At the ML-r2SCAN+rVV10 level, SrAg₂VSe₃S [Amm2, no. 38] shows a B0 of 48.2 GPa.
At the ML model of the study of a defect (r2SCAN+rVV10, against HSE06's band edges) level, a hydrogen interstitial defect in zinc blende BSb (remark: further charges may be stable) shows a mid-gap defect formation energy in the most favourable chemical-potential limit of 2.35 eV.